Estimated by a model fitted to DFT

wurtzite BeO (space group P63mc), nearest-neighbour pair of Zn occupying one Be site and Nb occupying one Be site / ML-predicted HSE06 / neutral binding energy: 0.46 eV
CuAu-type InGaAs2, F substituting for As adjacent to Co at an interstitial site, an ordered alloy / estimated HSE06 / neutral complex dissociation energy: 0.66 eV
InGaZnO4 (space group P2/m), nearest-neighbour configuration of one P atom in place of a host In atom and substitutional Te on the O site, an ordered alloy / estimated HSE06 / binding energy of the +6 complex: -0.81 eV
zinc-blende InP (space group F-43m), 1NN complex of substitutional Cl on the P site with one W atom in place of a host In atom / ML-predicted HSE06 / binding energy when E_F lies at the conduction band's bottom: 0.98 eV
monoclinic ZrO2 (space group P21/c), Ti_Zr substitutional defect with Be at a site normally held by Zr as its nearest neighbour / ML-HSE06 / association energy for Be_Zr(+2) + Ti_Zr(+1) → Be_Zr–Ti_Zr(+3): 0.19 eV
α-quartz SiO2, complex of I in place of one O atom and a K_i interstitial / ML-HSE06 / complex binding energy, I_O(+2) + K_i(+1) → I_O–K_i(+3): -1.12 eV
hexagonal GaN, Re-on-Ga substitution and Ca on the Ga sublattice on neighbouring sites / ML-estimated HSE06 / energy lowering upon pairing, Ca_Ga(-1) + Re_Ga(0) → Ca_Ga–Re_Ga(-1): 0.29 eV
4H-SiC, As at a site normally held by Si immediately neighbouring a single Be atom replacing C / ML-estimated HSE06 / binding energy (positive if they attract) (As_Si(+1) + Be_C(-2) → As_Si–Be_C(-1)): 1.91 eV
c-Si, extra Mn atom between lattice sites next to interstitial Li / ML-estimated HSE06 / binding energy of the complex formed via Li_i(+1) + Mn_i(+1) → Li_i–Mn_i(+2): -0.04 eV
β-Si3N4, Sc at a site normally held by Si in the first coordination shell of Mg at a site normally held by Si / ML-HSE06 / binding energy (positive if they attract) (between neutral defects): 0.87 eV
zinc-blende AlAs (space group F-43m), carbon replacing an arsenic atom next to interstitial fluorine / ML-HSE06 / binding energy (positive if they attract) (between neutral defects): 1.81 eV
wurtzite AlN (space group P63mc), 1NN complex of Si on the N sublattice with a single Sc atom replacing Al / estimated HSE06 / pair binding energy (Sc_Al(0) + Si_N(+4) → Sc_Al–Si_N(+4)): 0.93 eV
β-Ga2O3 (space group C2/m), complex of an extra Cl atom between lattice sites and the Na_Ga substitutional defect at nearest-neighbour separation / ML-predicted HSE06 / complex binding energy for total charge -2: 0.7 eV
tungstenite (WS2) (space group P63/mmc), V_W-Co_i pair / surrogate HSE06 / binding energy (positive if they attract) (Fermi level at mid-gap): 1.78 eV
zinc-blende ZnTe, substitutional Sc on the Zn site as a nearest neighbour of one C atom in place of a host Te atom / estimated HSE06 / pair binding energy (C_Te(-2) + Sc_Zn(+1) → C_Te–Sc_Zn(-1)): 1.01 eV
polar orthorhombic HfO2 (space group Pca21), Y on the Hf site beside Ag substituting for Hf / ML-HSE06 / binding energy evaluated at the host's own trapped hole's level: 0.59 eV
α-quartz GeO2 (space group P3121), single O vacancy with an extra K atom between lattice sites as its nearest neighbour / ML-predicted HSE06 / binding energy for v_O(+2) + K_i(+1) → v_O–K_i(+3): -0.76 eV
zinc-blende SiGe (space group F-43m), vacancy left by a missing Ge atom and substitutional Cr on the Si site side by side, an ordered alloy / ML-estimated HSE06 / binding energy, neutral complex from neutral partners: 1.36 eV
sinoite (Si2N2O), Re on Si's site next to Zn on Si's site / estimated HSE06 / reaction energy gain for Re_Si(0) + Zn_Si(-2) → Re_Si–Zn_Si(-2): 0.28 eV
zinc-blende GaAs, N_i interstitial beside a Sn atom occupying a Ga site / surrogate HSE06 / binding energy in the neutral charge state: 1.19 eV
C (space group Fd-3m), nearest-neighbor pair of an extra, interstitial lithium atom and phosphorus at a carbon site / ML-predicted HSE06 / binding energy (positive if they attract) (P_C(+1) + Li_i(+1) → P_C–Li_i(+2)): -1.1 eV
BN (space group F-43m), F_N-F_N complex / surrogate HSE06 / neutral complex dissociation energy: 1.8 eV
MgO (space group Fm-3m), interstitial Ni beside interstitial Cr / estimated HSE06 / energy released by the reaction Cr_i(0) + Ni_i(0) + e⁻ → Cr_i–Ni_i(-1): 0.72 eV
rutile SnO2 (space group P42/mnm), substitutional calcium on the tin sublattice paired with phosphorus on the tin site / ML-HSE06 / binding energy (positive if they attract) (Ca_Sn(0) + P_Sn(+1) → Ca_Sn–P_Sn(+1)): 1.13 eV